- RbLaSe2 (10-14) [R-3m] contacted by ZrN (100) [Fm-3m]: ML-r2SCAN+rVV10 with HSE06 band edges (remark: this method failed a lab check) n-type Schottky barrier height 0.2 eV
- MgTe (10-10) [P63mc] contacted by HoAs (100) [Fm-3m], fit 2: ML-r2SCAN+rVV10 with HSE06 band edges (remark: this method failed a lab check; 4f levels left out) n-type Schottky barrier height 1.8 eV
- TlErS2 (0001) [R-3m] contacted by AuZn (100) [Pm-3m], fit 2: ML-r2SCAN+rVV10 with HSE06 band edges (remark: this method failed a lab check; 4f levels left out) n-type Schottky barrier height 1.2 eV
- RbSmS2 (10-11) [R-3m] contacted by LaSb (100) [Fm-3m]: ML-r2SCAN+rVV10 with HSE06 band edges (remark: this method failed a lab check; 4f levels left out) n-type Schottky barrier height 0.6 eV
- Fm-3m Au(100) on Fm-3m LiH(100): ML-r2SCAN+rVV10 with HSE06 band edges (remark: this method failed a lab check) n-type Schottky barrier height 1.8 eV
- Bi2ZnO6 (101) [P42/mnm] contacted by InBi (102) [P4/nmm], fit 2: ML-r2SCAN+rVV10 with HSE06 band edges (remark: this method failed a lab check) n-type Schottky barrier height -1.0 eV
- BaF2 (110) [Fm-3m] contacted by Pt (111) [Fm-3m]: ML-r2SCAN+rVV10 with HSE06 band edges (remark: this method failed a lab check) n-type Schottky barrier height 4.5 eV
- CaMg2N2 (10-11) [P-3m1] contacted by TaB2 (0001) [P6/mmm]: ML-r2SCAN+rVV10 with HSE06 band edges (remark: this method failed a lab check) n-type Schottky barrier height 2.3 eV
- C2/m NbAs2(001) on P21/c HfO2(111): ML-r2SCAN+rVV10 with HSE06 band edges (remark: this method failed a lab check) n-type Schottky barrier height 1.4 eV
- AlInAs2 (100) [P-4m2] [zincblende (110)] contacted by TiN (100) [Fm-3m]: ML-r2SCAN+rVV10 with HSE06 band edges (remark: this method failed a lab check) n-type Schottky barrier height 0.7 eV
- ZrS3 (001) [P21/m] contacted by CaAg (001) [Cmcm]: ML-r2SCAN+rVV10 with HSE06 band edges (remark: this method failed a lab check) n-type Schottky barrier height 0.2 eV
- BaSb2O6 (10-11) [P-31m] contacted by Ta3AlC2 (0001) [P63/mmc]: ML-r2SCAN+rVV10 with HSE06 band edges (remark: this method failed a lab check) n-type Schottky barrier height 0.5 eV
- Fddd TiGe2(001) on R-3m CuInO2(01-12): ML-r2SCAN+rVV10 with HSE06 band edges (remark: this method failed a lab check) n-type Schottky barrier height 0.2 eV
- BaF2 (111) [Fm-3m] contacted by PtSn2 (111) [Fm-3m]: ML-r2SCAN+rVV10 with HSE06 band edges (remark: this method failed a lab check) n-type Schottky barrier height 3.1 eV
- MoS2 (0001) [R3m] contacted by Mo2N (001) [I41/amd]: ML-r2SCAN+rVV10 with HSE06 band edges (remark: this method failed a lab check) n-type Schottky barrier height 0.4 eV
- R-3m B13C2(01-12) on Cmcm Sr2Ta2O7(010): ML-r2SCAN+rVV10 with HSE06 band edges (remark: this method failed a lab check) n-type Schottky barrier height 0.0 eV